Sr2Nb5O9 (001) grown on CaZn2As2 (0001) by ML-r2SCAN+rVV10 (remark: this method failed a lab check) -> work per unit area to separate the interface into two free surfaces 1.00 J m⁻²
HfS2 (0001) grown on Pd4Se (100) by ML-r2SCAN+rVV10 (remark: this method failed a lab check) -> work per unit area to separate the interface into two free surfaces 1.44 J m⁻²